A fitted model's guesses for possibly hypothetical materials (not simulated directly):

Calculations on the interface between Bi(0001) and SnO₂(100) with ML-r²SCAN+rVV10 with HSE06 band edges yield an electron barrier of -0.63 eV.

With ML-r²SCAN+rVV10 with HSE06 band edges, we obtain for the interface between Cu(111) and CdF₂(111) an electron barrier of 0.60 eV.

With ML-r²SCAN+rVV10 with HSE06 band edges, we obtain for V(110) on Hf-ended SrHfO3(101) (orthorhombic perovskite structure) an electron barrier of 1.75 eV.

Calculations on the interface between Ag(111) and BaWO₄(101) with ML-r²SCAN+rVV10 with HSE06 band edges yield an electron barrier of 2.99 eV.

With ML-r²SCAN+rVV10 with HSE06 band edges, we obtain for the interface between CoAl(110) and GaN(101̄0) an electron barrier of 1.34 eV.

Calculations on the interface between Ni(111) and LaScO₃(100) with ML-r²SCAN+rVV10 with HSE06 band edges yield an electron barrier of 2.43 eV.

With ML-r²SCAN+rVV10 with HSE06 band edges, we obtain for the interface between In(101) and LiTaO₃(112̄0) an electron barrier of 0.92 eV.

With ML-r²SCAN+rVV10 with HSE06 band edges, we obtain for the interface between CuZn(110) and tetragonal zirconia-structured ZrO₂(001) an electron barrier of 1.11 eV.